Machine-learning estimates, not calculations

ML-predicted HSE06 gives a nearest-neighbor pair of interstitial Co and Mn in place of one Hf atom in monoclinic HfO2 (remark: shallow levels aren't counted) a -3/-4 ionization level above the VBM of 5.66 eV.